# ML estimates for real and hypothetical materials (not first-principles results)

MgCdSb₂ [No. 19] by ML-r2SCAN+rVV10 -> directionally averaged lattice thermal conductivity κl at 300 K for a monoisotopic composition (Peierls–Boltzmann equation, r2SCAN) 1.80 W/m-K
RaSrHfSc2CuO8 [C2/m] by ML-r2SCAN -> bulk modulus 144 GPa